These calculated values have been blurred a little, so none is exact

alpha-GaN, Al at the Ga position paired with P at the N position | approximate HSE06 | binding energy (energy released on pairing) for Fermi energy at the valence band edge 0.24 eV
monoclinic ZrO2 (space group P2_1/c, no. 14), Ga at the Zr position paired with Sc at the Zr position | approximate HSE06 | binding energy (energy released on pairing) for Fermi energy at the conduction band edge 0.2 eV
sapphire (Al2O3), Hf at the Al position paired with La at the Al position | approximate HSE06 | binding energy (energy released on pairing) for neutral pair from neutral constituents 0.47 eV
diamond cubic Si (space group Fd-3m, no. 227), N-vacancy complex | approximate HSE06 | binding energy (energy released on pairing) for N_Si× + V_Si× -> (N_Si-V_Si)× 2.31 eV
zinc blende SiC, carbon divacancy | approximate HSE06 | binding energy (energy released on pairing) for Fermi energy at the valence band edge -1.38 eV